Machine-learning estimates, not calculations

ML-r2SCAN predicts that the 0 state of Sn_Si with a neighbouring V_Si in 3C-SiC has an activation energy for migration of 5.46 eV.